Machine-learning estimates for materials that may not exist (not first-principles results).

We ran ML-r2SCAN+U on CrFe₆GeBi₃O₁₇ in P-6c2 and found that its energy separation to the next valence band of the same spin is 0.01 eV. We ran ML-r2SCAN+U on Ca2Ni7F18 in P-1 and found that its energy separation to the next valence band of the same spin is 0.01 eV.